# Neural-network predictions for real and hypothetical materials (not calculations)

According to ML-r2SCAN+U, Pd2Y2O7 in Pnn2 has a bulk modulus of 177 GPa.
According to ML-HSE06 hybrid DFT, SrMn4Fe5O15 in I222 has an electronic permittivity of 5.8.